# Approximate values from a learned model for possibly hypothetical materials (not first-principles results)

* amorphous Se73Al27: an ML model of a learned potential density 3.82 g/cm³
* amorphous Si0.78Al0.19Ti0.03O1.29N0.41: an ML model of a learned potential density 2.55 g/cm³
* amorphous SiO2-TiO2-Y2O3-Ta2O5 (molar ratio 58.7:32.6:4.9:3.8): an ML model of a learned potential density 3.28 g/cm³
* amorphous Ta42Si38La20 oxynitride with 38% N: an ML model of a learned potential density 6.00 g/cm³